Estimated by a model fitted to DFT

ZrTe5 (021) (Cmcm) on top of HoRh (110) (Pm-3m) by estimated r2SCAN+rVV10 => work of separation 1.78 J/m2
Pb (111)/C54-type TiSi2 (010) by estimated r2SCAN+rVV10 (remark: this method has passed no lab check, and failed one on pairs that react) => work of separation 1.26 J/m2
TiSe2 (0001) (P-3m1) on top of CoSi2 (110) (Fm-3m) by estimated r2SCAN+rVV10 => work of separation 1.02 J/m2
TaN (100) (Fm-3m) on top of HfSe3 (10-1) (P21/m) by estimated r2SCAN+rVV10 (remark: this method failed a lab check: work of separation) => work of separation 1.53 J/m2
Ti3SiC2 (0001) (P63/mmc) on top of MgSe (100) (Fm-3m) by estimated r2SCAN+rVV10 (remark: this method failed a lab check: work of separation) => work of separation 2.13 J/m2
Ni2Ge (001) (Pnma) on top of VP (10-10) (P63/mmc) by estimated r2SCAN+rVV10 => work of separation 3.18 J/m2
Ta2N (0001) (P-31m) on top of Be (0001) (P63/mmc) by estimated r2SCAN+rVV10 => work of separation 4.72 J/m2
Ti3B4 (001) (Immm) on top of Ba2ZrO4 (110) (I4/mmm) by estimated r2SCAN+rVV10 (remark: this method failed a lab check: work of separation) => work of separation 1.24 J/m2
Cu3Au (111)/LaB6 (111) by estimated r2SCAN+rVV10 (remark: this method has passed no lab check, and failed one on pairs that react) => work of separation 1.72 J/m2
Au (001)/SrF2 (111) by estimated r2SCAN+rVV10 (remark: this method failed a lab check: a work of adhesion's change between two substrates) => work of separation 0.48 J/m2
P63mc Ru7B3(10-10) on Pm-3m YAg(100) by estimated r2SCAN+rVV10 => work of separation 4.62 J/m2
Ti3Ge (110) (I-4) on top of HfO2 (110) (Fm-3m) by estimated r2SCAN+rVV10 (remark: this method failed a lab check: work of separation) => work of separation 2.19 J/m2
PtSn (10-11) (P63/mmc) on top of NiGe (101) (Pnma) by estimated r2SCAN+rVV10 => work of separation 2.52 J/m2
SrGa4 (103) (I4/mmm) on top of Ti2GaN (10-10) (P63/mmc) by estimated r2SCAN+rVV10 => work of separation 1.44 J/m2
F-43m BAs(110) on Pmn21 AgCd2GaS4(100) by estimated r2SCAN+rVV10 => work of separation 0.7 J/m2
ScPd3 (100) (Pm-3m) on top of ZnGa2Se4 (100) (I-4) by estimated r2SCAN+rVV10 (remark: this method failed a lab check: work of separation) => work of separation 1.66 J/m2